# Estimates from a network trained on simulations for possibly hypothetical materials (not simulated directly)

Calculations on Fd-3m Si(100) on Fd-3m HfW2(111) with ML-r2SCAN+rVV10 yield a smallest cross-interface atomic separation of 2.5 Å.
With ML-r2SCAN+rVV10, we obtain for a MgTe(11-20) (P6_3mc)/NiTe2(0001) (P-3m1) stack a smallest cross-interface atomic separation of 3.0 Å.
With ML-r2SCAN+rVV10, we obtain for P63/mmc InSe(0001) on I41/amd TiO2(112) a smallest cross-interface atomic separation of 3.1 Å.
With ML-r2SCAN+rVV10, we obtain for a MoO3(100) (Pnma)/CuPN2(100) (I-42d) stack a smallest cross-interface atomic separation of 1.7 Å.
Calculations on a TaB(001) (Cmcm)/B4C(010) (Cm) stack, fit 2 with ML-r2SCAN+rVV10 yield a smallest cross-interface atomic separation of 1.7 Å.
Calculations on a MnAs(10-11) (P6_3/mmc)/BiVO4(11-1) (C2/c) stack with ML-r2SCAN+rVV10 yield a smallest cross-interface atomic separation of 1.9 Å.
Calculations on a Nb3Te(100) (Pm-3n)/AgGaS2(101) (I-42d) stack with ML-r2SCAN+rVV10 yield a smallest cross-interface atomic separation of 2.4 Å.
With ML-r2SCAN+rVV10, we obtain for a Li(100) (Im-3m)/PtCoO2(0001) (R-3m) stack a smallest cross-interface atomic separation of 2.2 Å.
With ML-r2SCAN+rVV10, we obtain for a Zr2Ni(110) (I4/mcm)/Ir3Si4(100) (Pnma) stack a smallest cross-interface atomic separation of 2.4 Å.
With ML-r2SCAN+rVV10, we obtain for a SrPd5(10-10) (P6/mmm)/CdSiAs2(110) (I-42d) stack a smallest cross-interface atomic separation of 2.2 Å.
With ML-r2SCAN+rVV10, we obtain for a ThN(111) (Fm-3m)/SnO2(100) (P4_2/mnm) stack a smallest cross-interface atomic separation of 2.2 Å.
Calculations on a GeS(100) (Pnma)/RbHoO2(10-11) (R-3m) stack, fit 4 with ML-r2SCAN+rVV10 yield a smallest cross-interface atomic separation of 1.8 Å.
With ML-r2SCAN+rVV10, we obtain for a Pd(100) (Fm-3m)/ScAlN2(010) (Pmc2_1) [wurtzite (10-10)] stack a smallest cross-interface atomic separation of 2.1 Å.
Calculations on a Ca4P2O(001) (I4/mmm)/CaCl2(110) (Pnnm) stack with ML-r2SCAN+rVV10 yield a smallest cross-interface atomic separation of 2.7 Å.
Calculations on I4/mmm VNi3(001) on I4/mcm Cr5B3(001) with ML-r2SCAN+rVV10 yield a smallest cross-interface atomic separation of 2.2 Å.
With ML-r2SCAN+rVV10, we obtain for an Ag2GeS3(100) (Cmc2_1)/AgCuS(100) (Cmcm) stack a smallest cross-interface atomic separation of 2.4 Å.
Calculations on a RbYS2(0001) (R-3m)/RuSe2(100) (Pa-3) stack with ML-r2SCAN+rVV10 yield a smallest cross-interface atomic separation of 3.5 Å.
With ML-r2SCAN+rVV10, we obtain for a KBr(100) (Fm-3m)/Y2Si2O7(110) (C2/m) stack a smallest cross-interface atomic separation of 2.7 Å.
Calculations on a Mo3Te4(10-11) (R-3)/ZrIr3(100) (Pm-3m) stack with ML-r2SCAN+rVV10 yield a smallest cross-interface atomic separation of 2.5 Å.
With ML-r2SCAN+rVV10, we obtain for a BaSiO3(001) (P2_12_12_1)/Na(111) (Im-3m) stack a smallest cross-interface atomic separation of 2.3 Å.
Calculations on an Y6WO12(11-20) (R-3)/Ti(10-10) (P6_3/mmc) stack with ML-r2SCAN+rVV10 yield a smallest cross-interface atomic separation of 1.9 Å.
Calculations on a RbN3(100) (I4/mcm)/ZnAl2S4(110) (Fd-3m) stack with ML-r2SCAN+rVV10 yield a smallest cross-interface atomic separation of 1.9 Å.
Calculations on Pm-3n Nb3Pt(100) on P-4m2 AlInAs2(001) [zincblende (100)] with ML-r2SCAN+rVV10 yield a smallest cross-interface atomic separation of 2.6 Å.
With ML-r2SCAN+rVV10, we obtain for an AgCl(100) (Fm-3m)/CuGaSe2(110) (I-42d) stack a smallest cross-interface atomic separation of 2.3 Å.
With ML-r2SCAN+rVV10, we obtain for a Mg(10-10) (P6_3/mmc)/Lu2WO6(101) (P2/c) stack a smallest cross-interface atomic separation of 1.9 Å.
With ML-r2SCAN+rVV10, we obtain for a Ca2ZnN2(001) (I4/mmm)/MgS(100) (Fm-3m) stack a smallest cross-interface atomic separation of 2.2 Å.
With ML-r2SCAN+rVV10, we obtain for a Cr(111) (Im-3m)/La(0001) (P6_3/mmc) stack a smallest cross-interface atomic separation of 2.7 Å.
With ML-r2SCAN+rVV10, we obtain for a LaRu2(110) (Fd-3m)/Si2N2O(110) (Cmc2_1) stack a smallest cross-interface atomic separation of 2.1 Å.
With ML-r2SCAN+rVV10, we obtain for a La(100) (Fm-3m)/CdS(11-20) (P6_3mc) stack a smallest cross-interface atomic separation of 2.8 Å.
With ML-r2SCAN+rVV10, we obtain for Im-3m Cr(100) on 4H SiC(11-20) a smallest cross-interface atomic separation of 2.0 Å.
With ML-r2SCAN+rVV10, we obtain for a LiPd(0001) (P-6m2)/Ag3Sn(100) (Pmmn) stack a smallest cross-interface atomic separation of 2.6 Å.
With ML-r2SCAN+rVV10, we obtain for Im-3m Cr(110) on Pm-3m Ni3Si(111) a smallest cross-interface atomic separation of 2.4 Å.